Estimates, from a fitted model

# ML-estimated highest phonon frequency [cm-1]; ML-estimated average atomic volume [Å^3]; ML-estimated compression modulus [GPa]; ML-estimated total thermal conductivity [W m⁻¹ K⁻¹]; ML-estimated melting point [K]
Ti2Cu3SnGe3C4, 802 13.76 120 12 1247
Ba2DyH2Br5, 729 27.8 27.3 0.9 1077
Zn0.7Mg0.3F2, 549 11.30 98 6.0 1253
Cu(CN)2, 2398 15.84 26.7 2.3 552
Cs2K4Mo3Cl18, 372 28.0 13.9 1.0 770
KAlSeN, 818 21.1 41.4 3.6 1214
NbTl3Te4, 231 34.2 21.0 0.37 840
Ag3In(PO4)2, 1110 12.71 85 1.3 1153
Gd2FeCoS6, 364 19.03 76 1.6 1420
CsAg0.95Au0.05N2, 1495 24.3 20.9 1.1 702
K1.9Zn0.1Mn2O7, 914 16.00 23.2 1.6 709
HoIO, 506 23.5 41.4 3.1 1753
Pb2CdSi2O7, 1021 14.54 75 1.4 1292
BaGe(AsO4)2, 956 13.90 63 3.7 1384
Na3V3AsO4F13, 990 13.68 25.5 1.3 699
O4TeZn, 803 11.24 162 11 1333